Surrogate-model predictions

Crystal	Method	Ideal work of separation [J m-2]
Ir(110)/Ni$_3$Se$_2$(10$\bar{1}$1) junction	ML-r2SCAN+rVV10	2.89